Neither calculated nor measured, every value below is a machine-learned model's estimate of what the named method would find. Some random noise has been added.

The relaxed work of separation that estimated DFT-r2SCAN assigns to the interface between CuPd(110) and Hf-ended SrHfO3(101) containing 1/2 ML of boron (remark: not checked against measurements) is 1.7 J/m².
If estimated r2SCAN+rVV10 is used for the Ta(110)/bixbyite-type In2O3(110) boundary decorated with an amount of boron equivalent to 1/3 ML (remark: this method failed a lab check: a work of adhesion's change between two substrates), the resulting work of separation after relaxation is 2.8 J/m².
The relaxed separation energy per unit area obtained with estimated DFT-r2SCAN for Cu(111) on MoO2(-101) with zirconium at an areal density of 4.9 nm^-2 trapped beneath the film (remark: not checked against measurements) is 1.12 J/m².
Based on estimated r2SCAN+rVV10, the relaxed work of adhesion for RuAl(110) on Sr-ended SrZrO3(101) with 4.5 atoms of fluorine per square nanometre between them (remark: this method failed a lab check: a work of adhesion's change between two substrates) is estimated at 1.0 J/m².
The estimated r2SCAN+rVV10 result for the work of separation of the Os(0001)/rutile-type GeO2(110) junction incorporating 7.0e14 boron atoms per square centimetre (remark: this method failed a lab check: a work of adhesion's change between two substrates) is about 2.1 J/m².
Question: For Ag(111) bonded to LaInO3(010) with 1.1e15 atoms/cm² of chromium in between (remark: this method failed a lab check: a work of adhesion's change between two substrates), what is the relaxed film-substrate work of separation in estimated r2SCAN+rVV10? Answer: 1.88 J/m².
The estimated DFT-r2SCAN work of separation for a film of Sn(100) on RuB2(110) with hydrogen at a coverage of 1/3 ML at the interface (remark: not checked against measurements) is 0.6 J/m².
The estimated DFT-r2SCAN number for the relaxed work of separation of Cu(001) on Ta3N5(110) with 13.3 atoms/nm² of aluminum where the two meet (remark: not checked against measurements) is 1.0 J/m².
Estimated work of separation (relaxed, with the impurity staying on whichever surface gives the lower energy) for CuPd(110) bonded to WO3(010) with titanium at a dose of 7.2e14 cm^-2 in between (remark: this method failed a lab check: a work of adhesion's change between two substrates) (estimated r2SCAN+rVV10): 2.7 J/m².
